## C$_{3}$H$_{10}$NO$_{3}$P (P2$_{1}$, no. 4), at 300 K
ML-DFT-r2SCAN results
isotopically pure lattice thermal conductivity: 1.6 W m-1 K-1

## Zn$_{8}$TeSe$_{2}$S$_{5}$ (P$\bar{4}$, no. 81)
ML-r²SCAN+rVV10 results
average LTC at 300 K excluding isotope scattering, from r2SCAN Boltzmann transport calculations: 15 W m-1 K-1

## Sr$_{3}$B$_{3}$NbSi$_{2}$O$_{14}$ (P321, no. 150), temperature: 300
ML-DFT-r2SCAN results
average LTC at 300 K excluding isotope scattering, from r2SCAN Boltzmann transport calculations: 2.9 W m-1 K-1

## Rb$_{2}$Pb$_{2}$Se$_{3}$ (I2$_{1}$3, no. 199), at 300 K
ML-r²SCAN+rVV10 results
isotopically pure lattice thermal conductivity: 0.4 W m-1 K-1

## vanadyl phosphate (VO(PO$_{4}$)) (P2$_{1}$/c, no. 14), at 300 K
ML-r²SCAN+rVV10 results
isotopically pure lattice thermal conductivity: 6 W m-1 K-1

## NaScO2 (C2/c)
ML-DFT-r2SCAN results
average LTC at 300 K excluding isotope scattering, from r2SCAN Boltzmann transport calculations: 8 W m-1 K-1

## Be$_{5}$Si$_{3}$Ge$_{2}$As$_{10}$ (Pmc2$_{1}$, no. 26), temperature: 300
ML-DFT-r2SCAN results
average LTC at 300 K excluding isotope scattering, from r2SCAN Boltzmann transport calculations: 61 W m-1 K-1

## LaIrO$_{3}$ (C2/m, no. 12)
ML-DFT-r2SCAN results
average LTC at 300 K excluding isotope scattering, from r2SCAN Boltzmann transport calculations: 10 W m-1 K-1

## Mg$_{3}$Cd$_{3}$SnGe$_{2}$Te$_{12}$ (P$\bar{1}$, no. 2), at 300 K
ML-r²SCAN+rVV10 results
isotopically pure lattice thermal conductivity: 1.1 W m-1 K-1

## RbCeMnTe$_{3}$ (Cmcm, no. 63)
ML-r²SCAN+rVV10 results
average LTC at 300 K excluding isotope scattering, from r2SCAN Boltzmann transport calculations: 1.1 W m-1 K-1

## Rb$_{2}$Gd$_{6}$N$_{2}$Te$_{7}$ (P1, no. 1), at 300 K
ML-r²SCAN+rVV10 results
isotopically pure lattice thermal conductivity: 0.8 W m-1 K-1

## TlGeSe$_{3}$ (P1, no. 1)
ML-DFT-r2SCAN results
average LTC at 300 K excluding isotope scattering, from r2SCAN Boltzmann transport calculations: 0.32 W m-1 K-1

## CoAlO$_{3}$ (Pna2$_{1}$, no. 33), at 300 K
ML-DFT-r2SCAN results
isotopically pure lattice thermal conductivity: 22 W m-1 K-1

## Mn$_{8}$V$_{2}$Si$_{2}$O$_{19}$ (Cmc2$_{1}$, no. 36), at 300 K
ML-DFT-r2SCAN results
isotopically pure lattice thermal conductivity: 2.2 W m-1 K-1

## CoSbS3 (P21/c)
ML-DFT-r2SCAN results
average LTC at 300 K excluding isotope scattering, from r2SCAN Boltzmann transport calculations: 2.1 W m-1 K-1

## BeSbP (C2), at 300 K
ML-r²SCAN+rVV10 results
isotopically pure lattice thermal conductivity: 29 W m-1 K-1

## Y$_{2}$CuO$_{4}$ (Cmce, no. 64), at 300 K
ML-DFT-r2SCAN results
isotopically pure lattice thermal conductivity: 7 W m-1 K-1

## Y$_{2}$SnSe$_{4}$ (C2/m, no. 12)
ML-r²SCAN+rVV10 results
average LTC at 300 K excluding isotope scattering, from r2SCAN Boltzmann transport calculations: 1.2 W m-1 K-1

## DyCuW$_{2}$O$_{8}$ (P2/c, no. 13), temperature: 300
ML-DFT-r2SCAN results
average LTC at 300 K excluding isotope scattering, from r2SCAN Boltzmann transport calculations: 1.5 W m-1 K-1

## Bi$_{2}$ZrSnS$_{6}$ (Cm, no. 8), at 300 K
ML-r²SCAN+rVV10 results
isotopically pure lattice thermal conductivity: 1.3 W m-1 K-1

## SrPa$_{2}$Se$_{6}$ (P$\bar{3}$1m, no. 162), at 300 K
ML-r²SCAN+rVV10 results
isotopically pure lattice thermal conductivity: 2.2 W m-1 K-1

## CaAsP$_{2}$ (P$\bar{1}$, no. 2), at 300 K
ML-DFT-r2SCAN results
isotopically pure lattice thermal conductivity: 4 W m-1 K-1

## GePN$_{3}$ (P2$_{1}$, no. 4), at 300 K
ML-DFT-r2SCAN results
isotopically pure lattice thermal conductivity: 61 W m-1 K-1

## LuBN2 (P3m1), temperature: 300
ML-DFT-r2SCAN results
average LTC at 300 K excluding isotope scattering, from r2SCAN Boltzmann transport calculations: 17 W m-1 K-1